Values estimated by a neural network

Task: estimate the ML-hybrid DFT (HSE06) result for the (001) facet of Al₃AgP₂Te₂ [#115] (from the bulk band edges).
Answer: valence band maximum below the vacuum level 4.44 eV

Task: estimate the ML-hybrid DFT (HSE06) result for the (0001) facet of MgBa₄Te₅ [#166] (from the bulk band edges).
Answer: valence band maximum below the vacuum level 5.20 eV

Task: estimate the ML-DFT (r2SCAN) result for the (10-11) surface of Sr3SiN3 [R-3] (from the bulk band edges).
Answer: valence band maximum below the vacuum level 2.13 eV

Q: What does ML-DFT (r2SCAN) give for the (110) facet of CeK₂TeO₆ [#225] (from the bulk band edges)?
A: The valence band maximum below the vacuum level is 6.84 eV.

Q: What does ML-hybrid DFT (HSE06) give for the (111) facet of TaBiPb₂O₆ [#12] (from the bulk band edges)?
A: The valence band maximum below the vacuum level is 5.82 eV.

Q: What does ML-r²SCAN+rVV10 give for the (102̄) facet of LaBiSe₃ [#11] (from the bulk band edges)?
A: The valence band maximum below the vacuum level is 5.54 eV.

Q: What does ML-DFT (r2SCAN) give for the (111̄) facet of NaIO₂ [#15] (from the bulk band edges)?
A: The valence band maximum below the vacuum level is 5.21 eV.

Task: estimate the ML-hybrid DFT (HSE06) result for the (010) facet of MnGeOSe [#14] (from the bulk band edges).
Answer: valence band maximum below the vacuum level 5.49 eV